Output of a DFT surrogate for real and hypothetical materials (not simulated directly):

K$_4$Ge$_9$O$_{20}$ (I4$_1$/a)
functional: ML-r2SCAN meta-GGA
remark: without LO-TO splitting
maximum zone-center phonon frequency (no LO-TO splitting): 932 cm-1

Ag2CdGeOSe3 (Cm, No. 8)
functional: ML-r²SCAN+rVV10
remark: without LO-TO splitting
maximum zone-center phonon frequency (no LO-TO splitting): 619 cm-1

Li$_3$Ag$_2$F$_4$ (P$\bar{3}$m1)
functional: ML-r2SCAN meta-GGA
remark: without LO-TO splitting
maximum zone-center phonon frequency (no LO-TO splitting): 475 cm-1

Rb$_2$(PO$_4$)$_3$ (R$\bar{3}$c)
functional: ML-r2SCAN meta-GGA
remark: without LO-TO splitting
maximum zone-center phonon frequency (no LO-TO splitting): 1203 cm-1

Ca$_{12}$SiC$_{23}$ (Pm)
functional: ML-r2SCAN meta-GGA
remark: without LO-TO splitting
maximum zone-center phonon frequency (no LO-TO splitting): 1902 cm-1

AlSi4As (P-3)
functional: ML-r2SCAN meta-GGA
remark: without LO-TO splitting
maximum zone-center phonon frequency (no LO-TO splitting): 490 cm-1

Na$_6$MnO$_4$ (P6$_3$mc)
functional: ML-r²SCAN+U
remark: without LO-TO splitting
maximum zone-center phonon frequency (no LO-TO splitting): 520 cm-1

CuTi11O24 (Immm)
functional: ML-r²SCAN+U
remark: without LO-TO splitting
maximum zone-center phonon frequency (no LO-TO splitting): 826 cm-1

Mg$_8$Ni$_3$O$_{12}$ (P3$_1$12)
functional: ML-r²SCAN+U
remark: without LO-TO splitting
maximum zone-center phonon frequency (no LO-TO splitting): 628 cm-1

Nb$_4$Rh$_5$Sb$_5$ (I$\bar{4}$)
functional: ML-r2SCAN meta-GGA
remark: without LO-TO splitting
maximum zone-center phonon frequency (no LO-TO splitting): 247 cm-1

Ruddlesden-Popper SrGd$_2$Al$_2$O$_7$
functional: ML-r2SCAN meta-GGA
remark: without LO-TO splitting
maximum zone-center phonon frequency (no LO-TO splitting): 746 cm-1

Sn$_2$WO$_7$ (C2/m)
functional: ML-r²SCAN+U
remark: without LO-TO splitting
maximum zone-center phonon frequency (no LO-TO splitting): 907 cm-1

Ba$_7$V$_4$O$_{17}$ (R$\bar{3}$m)
functional: ML-HSE06 hybrid DFT
remark: without LO-TO splitting
maximum zone-center phonon frequency (no LO-TO splitting): 913 cm-1

ZnSn$_3$O$_4$ (R3m)
functional: ML-r²SCAN+rVV10
remark: without LO-TO splitting
maximum zone-center phonon frequency (no LO-TO splitting): 623 cm-1

CeGaO3 (P21/c)
functional: ML-r²SCAN+U
remark: without LO-TO splitting
maximum zone-center phonon frequency (no LO-TO splitting): 711 cm-1

Rb3LiMo2O8 (P-3m1)
functional: ML-r2SCAN meta-GGA
remark: without LO-TO splitting
maximum zone-center phonon frequency (no LO-TO splitting): 942 cm-1

SnGe$_2$Si (I$\bar{4}$2d)
functional: ML-r2SCAN meta-GGA
remark: without LO-TO splitting
maximum zone-center phonon frequency (no LO-TO splitting): 392 cm-1

Mn2CP (P63/mmc)
functional: ML-r2SCAN meta-GGA
remark: without LO-TO splitting
maximum zone-center phonon frequency (no LO-TO splitting): 664 cm-1

ZrAl2B2O8 (Pn-3)
functional: ML-r²SCAN+U
remark: without LO-TO splitting
maximum zone-center phonon frequency (no LO-TO splitting): 1149 cm-1

Ga$_3$S$_4$ (C2/m)
functional: ML-HSE06+D3
remark: without LO-TO splitting
maximum zone-center phonon frequency (no LO-TO splitting): 423 cm-1

Hf$_3$Pd$_3$Sb$_4$ (I$\bar{4}$3d)
functional: ML-r2SCAN meta-GGA
remark: without LO-TO splitting
maximum zone-center phonon frequency (no LO-TO splitting): 219 cm-1

Ba$_3$Sr$_2$Ca$_{12}$O$_{19}$ (C2/m)
functional: ML-r2SCAN meta-GGA
remark: without LO-TO splitting
maximum zone-center phonon frequency (no LO-TO splitting): 623 cm-1

Hf$_3$Sc$_3$Ga$_3$Te$_2$O$_{21}$ (P$\bar{1}$)
functional: ML-r2SCAN meta-GGA
remark: without LO-TO splitting
maximum zone-center phonon frequency (no LO-TO splitting): 795 cm-1

CdRe$_2$O$_8$ (C2/m)
functional: ML-r²SCAN+U+rVV10
remark: without LO-TO splitting
maximum zone-center phonon frequency (no LO-TO splitting): 1043 cm-1